Estimates, from a fitted model

For each compound: ML-estimated bandgap [eV]; ML-estimated Debye θ [K]; ML-estimated volume per atom [Å^3]
RbHg0.97Mn0.03SbSe3, 1.6 129 30.9
Bi6 O16 Pt3, 1.5 273 13.85
Hg1 In8 Te13, 0.9 156 34.8
Ga1 Sb1 Te9 Y4, 0.54 205 30.4
Na<sub>1.3</sub>Cs<sub>0.7</sub>KSb, 0.9 168 35.4
Ba2MnNa0.1116Ag1.7484Se2O2, 1.2 212 20.4
CuBiS<sub>0.7</sub>O<sub>0.3</sub>Cl<sub>2</sub>, 1.3 208 20.9
Tb0.95La0.05AuCl6, 2.2 143 28.2
HfBrO, 1.6 209 19.61
O10 Sc1 W2, 3.8 257 17.73
CsSbTe<sub>1.92</sub>S<sub>0.08</sub>, 0.59 124 40.8
Co<sub>0.16</sub>Mg<sub>0.84</sub>O, 3.9 822 9.52
Ag<sub>3</sub>As<sub>0.95</sub>In<sub>0.05</sub>S<sub>3</sub>, 2.0 139 21.1
CdCr<sub>1.84</sub>In<sub>0.16</sub>Se<sub>4</sub> (Fd-3m, #227), 1.2 228 22.4
ZnTe<sub>0.8</sub>W<sub>0.2</sub>O<sub>3</sub>, 3.8 290 14.37
Ag2 Cd1 O2 Se2 Sn1 (C2, #5), 1.3 167 20.3
Bi<sub>0.9</sub>Y<sub>0.1</sub>CoO<sub>3</sub>, 1.6 339 12.51
Cs<sub>1.4</sub>Ag<sub>0.6</sub>PtBr<sub>6</sub>, 1.3 109 33.2
KBiTe6P2, 0.73 138 32.7
Ag1 Fe1 Gd1 Se3, 1.0 194 23.0
Li2 Sc2 Se6 Si1, 1.9 256 22.3
F5 H8 Na2 Ti1, 5.1 372 10.05
Bi<sub>0.09</sub>Sb<sub>0.91</sub>SeI, 1.5 137 31.5
InN<sub>0.98</sub>C<sub>0.02</sub>, 0.9 391 15.21